| Formula | Symmetry | Case | Functional | Frequency below which heat is carried (90%) [cm-1] |
|---|---|---|---|---|
| Ca2Sn3O8 | #8 | temperature: 300 K | ML-r2SCAN+U | 154 |